# Predictions of a model fitted to DFT (not simulated directly)

With ML-r²SCAN+rVV10 with HSE06 band edges, we obtain for a missing Cr atom (v_{Cr}) in MnCr₂Se₄ (C2/m) (in the growth environment that most promotes this defect) (remark: further charges may be stable) a formation energy with the Fermi level at midgap of 0.9 eV.

With ML-r2SCAN meta-GGA, we obtain for Mg2Ga4CuSb3 (P-3m1) a free-carrier plasma frequency of 3.3 eV.

Calculations on the In₀.₁₈₇₅Ga₀.₈₁₂₅As₀.₃₁₂₅Sb₀.₆₈₇₅/MgSSe (Se content 68.75%) heterojunction on a (001) In₀.₅₆₂₅Al₀.₄₃₇₅As substrate with ML-HSE06 + SOC (remark: this method failed a lab check) yield an Ec(MgS₀.₃₁₂₅Se₀.₆₈₇₅) - Ec(In₀.₁₈₇₅Ga₀.₈₁₂₅As₀.₃₁₂₅Sb₀.₆₈₇₅) of 0.5 eV.

With ML-r2SCAN meta-GGA, we obtain for Sr₅Cd₄B₄TeOs₄O₂₈ (P4/mnc) (at T = 300 K) a lattice thermal conductivity κ_pure of isotopically pure material of 1.6 W/mK.

Calculations on a Ca₃Fe₂Ge₄(041) slab (C2/m) with an ML model of the study of adsorption in HSE06+D4 (starting from r²SCAN's structures) yield a hydrogen adsorption energy E_ads at the HSE06-D4 level of -0.6 eV.

With ML-r2SCAN meta-GGA, we obtain for the V₂C/β-Ga₂O₃(2̄01) contact a specific interfacial energy of -0.2 J/m^2.

With ML-r2SCAN meta-GGA, we obtain for CoPd₂Be₃ (P3̄m1) a free-carrier plasma frequency of 4.9 eV.

Calculations on Co–Mo–B glass (56 at.% Co, 25 at.% Mo and 19 at.% B) with ML-r2SCAN meta-GGA (remark: a learned potential made the glass) yield an energy of formation of 0.1 eV/atom.

With ML-r²SCAN+rVV10, we obtain for monolayer PtTe2 on Os(10-10) an unrelaxed work of separation W_sep of 2.3 J/m^2.

With ML-r2SCAN meta-GGA, we obtain for Ga₇Ni₈Ru₂W₄₂ (P1) a K0 of 285 GPa.

With ML-r²SCAN+rVV10, we obtain for Ca₆RhPt (Amm2) a shear modulus G of 16 GPa.

With ML-r²SCAN+rVV10 with HSE06 band edges, we obtain for monolayer WSi2N4 on graphite (remark: this method failed a lab check) an n-type SBH of 1.6 eV.

With ML-r2SCAN meta-GGA, we obtain for Ba₂Rh₂Cu₄P₅ (Imm2) an estimated bandgap of 0.0 eV.

Calculations on the monazite-structured LaPO₄(010)–CuPd(110) interface with ML-r²SCAN+rVV10 with HSE06 band edges yield an n-type SBH of 4.0 eV.

Calculations on the Fe2P-structured Pd₂Si(101̄1)–La(001) interface with ML-r²SCAN+rVV10 (remark: this method failed a lab check) yield a work of separation of 2.9 J/m^2.

With ML-r²SCAN+rVV10, we obtain for LiSe (P6̄m2) a hole effective mass of 0.8 m_0.

Calculations on the NbPd₃(001) [I4/mmm]/InAs(100) [F4̄3m] interface with ML-r²SCAN+rVV10 with HSE06 band edges (remark: this method failed a lab check) yield an n-type SBH of 0.0 eV.

Calculations on VCo₄Pt (P6/mmm) with ML-r2SCAN meta-GGA yield an estimated bandgap of 0.0 eV.

Calculations on a Sc₄AsS₃(100) slab (I4/mmm) with ML-r2SCAN meta-GGA yield a DFT-r2SCAN adsorption energy of atomic oxygen of -0.8 eV.

With ML-r²SCAN+rVV10, we obtain for CsSmSeS (P6₃mc) a hole effective mass of 1.1 m_0.

Calculations on In0.625Al0.3125Ga0.0625As0.75P0.25/Al0.5Ga0.5As on In0.625Al0.375As(001) with ML-HSE06 + SOC (remark: this method failed a lab check) yield an Ev(In₀.₆₂₅Al₀.₃₁₂₅Ga₀.₀₆₂₅As₀.₇₅P₀.₂₅) - Ev(Al₀.₅Ga₀.₅As) of -0.2 eV.

Calculations on Fe–Ta–B glass (57 at.% Fe, 5 at.% Ta and 38 at.% B) with ML-r2SCAN meta-GGA (remark: a learned potential made the glass; the modulus is about 15% above a fully relaxed glass's) yield an E of 223 GPa.

With ML-r²SCAN+rVV10 with HSE06 band edges, we obtain for Pnma LaFeO3(110) on P2/c GdTaO4(010) (remark: 4f levels left out) an Ev(LaFeO₃) - Ev(GdTaO₄) of 1.4 eV.

Calculations on a RbSmSe₂(101̄1) [R3̄m]/Si₃Ge(210) [P4̄m2] [diamond structure (310)] heterostructure with ML-r²SCAN+rVV10 with HSE06 band edges (remark: 4f levels left out) yield an Ev(RbSmSe₂) - Ev(Si₃Ge) of -1.4 eV.